Learned estimates of DFT results for real and hypothetical materials

Q: What does ML-r2SCAN give for the (021) N3 Sr2 V1 surface (Cmce, no. 64) (from the bulk band edges)?
A: The E_vac − E_VBM is 2.83 eV.